Surrogate-model predictions

estimated HSE06 run on 3C-SiC, nearest-neighbour pair of one Be atom in place of a host Si atom and the Cr interstitial (remark: shallow levels aren't counted) finished: +1/0 level, VBM-referenced = 1.1 eV
ML-estimated HSE06 run on zinc-blende GaAs, chlorine on the arsenic site beside substitutional boron on the gallium sublattice (remark: shallow levels aren't counted) finished: ε(+2/0) referenced to the valence band edge = 0.87 eV
estimated HSE06 run on zinc-blende InP (F-43m), As on In's site next to Ga on In's site (remark: shallow levels aren't counted) finished: thermodynamic charge transition level (+2/+1) from the valence band = 0.61 eV
surrogate HSE06 run on zinc-blende ZnSe (F-43m), complex of Mg on the Zn site and an extra, interstitial Fe atom (remark: shallow levels aren't counted) finished: +1/0 thermodynamic level (from VBM) = 1.63 eV